Q: What does ML-r2SCAN+rVV10 give for Br6Cl2Ge3Pb3S2 in P-1 (300 K)?
A: The isochoric heat capacity is 1.4 MJ/(m³ K).

Q: What does ML-r2SCAN with spin–orbit coupling give for BrLaMoO4 in C2/m?
A: The conduction spin splitting is 0 meV.

Task: estimate the ML-r2SCAN with spin–orbit coupling result for RbAg2As2PBr6Cl12 in C2.
Answer: conduction spin splitting coefficient α 0.071 eV Å

Task: estimate the ML-DFT-r2SCAN result for C4CsLiN4Ni in C2/c.
Answer: predicted least direct gap 3.1 eV

Q: What does ML-DFT-r2SCAN give for Co2TaU in P2_1/m?
A: The largest spin moment within a sphere is 1.4 μB.

Q: What does ML-DFT-r2SCAN give for LiMnIO6 in P312?
A: The highest longitudinal phonon frequency at gamma is 752 cm-1.

Task: estimate the ML-DFT-r2SCAN result for Cr2CuLa4Nd2O4V in P6_3/m (remark: 4f moments left out).
Answer: largest atomic moment 3.1 μB

Q: What does ML-DFT-r2SCAN give for BaCr2S8Se4Zr5 in I-4m2?
A: The magnetisation is 0.02 T.